Values estimated by a neural network:

## copper barium tin sulfide (space group P3121), antimony at the tin position (Sb_Sn)
ML-r²SCAN with HSE06 band edges results
remark: further charges may be stable
(+/0) thermodynamic transition level above the valence band edge: 0.84 eV

## scandium(III) selenide (space group P-1), lithium interstitial defect (Li_i)
ML-HSE06 results
remark: further charges may be stable
(+/0) thermodynamic transition level above the valence band edge: 1.61 eV

## NaSmSe2 (space group R-3m), Sc on Sm's site
ML-DD-RSH-CAM results
remark: further charges may be stable; 4f levels left out
(+/0) thermodynamic transition level above the valence band edge: 0.12 eV

## LiMgAlSe3 (space group Cc), Se on Mg's site
ML-r²SCAN+rVV10 with HSE06 band edges results
remark: further charges may be stable
(+/0) thermodynamic transition level above the valence band edge: 0.92 eV

## SnMnCu2TeSe3 (space group Cm), hydrogen interstitial defect (H_i)
ML-HSE06 results
remark: further charges may be stable
(+/0) thermodynamic transition level above the valence band edge: 0.73 eV

## CeAsO3 (space group P21/c), oxygen self-interstitial (O_i)
ML-DD-RSH-CAM results
remark: further charges may be stable
(+/0) thermodynamic transition level above the valence band edge: 1.54 eV

## tetragonal double perovskite GaSr2SbO6, silicon at the gallium position (Si_Ga)
ML-r²SCAN with HSE06 band edges results
remark: further charges may be stable
(+/0) thermodynamic transition level above the valence band edge: 3.24 eV

## copper indium sulfide (space group P-4m2), indium self-interstitial (In_i)
ML-HSE06 results
remark: further charges may be stable
(+/0) thermodynamic transition level above the valence band edge: 1.15 eV

## CdGeAsP (space group I212121), In on Cd's site
ML-HSE06 results
remark: further charges may be stable
(+/0) thermodynamic transition level above the valence band edge: 1.07 eV

## NaKTe (space group Pnma), magnesium at the sodium position (Mg_Na)
ML-DD-RSH-CAM results
remark: further charges may be stable
(+/0) thermodynamic transition level above the valence band edge: 3.69 eV

## Y3KF10 (space group Fm-3m), tellurium at the fluorine position (Te_F)
ML-r²SCAN with HSE06 band edges results
remark: further charges may be stable
(+/0) thermodynamic transition level above the valence band edge: 4.03 eV

## GaCd2LiSe4 (space group I-42m), calcium at the gallium position (Ca_Ga)
ML-r²SCAN+rVV10 with HSE06 band edges results
remark: further charges may be stable
(+/0) thermodynamic transition level above the valence band edge: 0.28 eV

## TiCaTeO6 (space group P312), niobium at the titanium position (Nb_Ti)
ML-HSE06 results
remark: further charges may be stable
(+/0) thermodynamic transition level above the valence band edge: 3.56 eV

## PdNa2O2 (space group Immm), antisite palladium on the sodium sublattice (Pd_Na)
ML-DD-RSH-CAM results
remark: further charges may be stable
(+/0) thermodynamic transition level above the valence band edge: 1.84 eV

## Cu2MoS4 (space group P-42m), Cl on S's site
ML-HSE06 results
remark: further charges may be stable
(+/0) thermodynamic transition level above the valence band edge: 0.91 eV

## ZrSnF6 (space group P2/c), S on F's site
ML-r²SCAN+rVV10 with HSE06 band edges results
remark: further charges may be stable
(+/0) thermodynamic transition level above the valence band edge: 1.75 eV

## Ba2S3 (space group Cm), hydrogen interstitial defect (H_i)
ML-HSE06 results
remark: further charges may be stable
(+/0) thermodynamic transition level above the valence band edge: 1.52 eV

## Cu2ZnSiS4 (space group Pc), Bi on Si's site
ML-r²SCAN with HSE06 band edges results
remark: further charges may be stable
(+/0) thermodynamic transition level above the valence band edge: 1.01 eV

## platinum diphosphide (space group Pa-3), sulfur at the phosphorus position (S_P)
ML-HSE06 results
remark: further charges may be stable
(+/0) thermodynamic transition level above the valence band edge: 1.47 eV

## SnZnAsP (space group I212121), aluminum at the zinc position (Al_Zn)
ML-r²SCAN with HSE06 band edges results
remark: further charges may be stable
(+/0) thermodynamic transition level above the valence band edge: 1.13 eV

## SnGaCaH (space group P3m1), manganese at the calcium position (Mn_Ca)
ML-r²SCAN with HSE06 band edges results
remark: further charges may be stable
(+/0) thermodynamic transition level above the valence band edge: 0.01 eV

## PdGeO4 (space group C2/m), chlorine at the oxygen position (Cl_O)
ML-HSE06 results
remark: further charges may be stable
(+/0) thermodynamic transition level above the valence band edge: 2.14 eV

## Ga2YN3 (space group Cmc21), nitrogen-site vacancy (V_N)
ML-DD-RSH-CAM results
remark: further charges may be stable
(+/0) thermodynamic transition level above the valence band edge: 3.01 eV

## In7ScLu8O24 (space group Pca21), zirconium at the lutetium position (Zr_Lu)
ML-HSE06 results
remark: further charges may be stable
(+/0) thermodynamic transition level above the valence band edge: 4.00 eV